Properties predicted by machine learning for materials that may not exist:

* CaIn4(001) (No. 139): ML-r²SCAN surface energy 0.51 J/m^2
* amorphous SiO2/HfO2 with an oxide layer of 75% Ta and 25% Ac: ML-r²SCAN (remark: a learned potential made the glass; this method failed a lab check; the HfO2 is largely crystalline) change in threshold voltage -0.271 V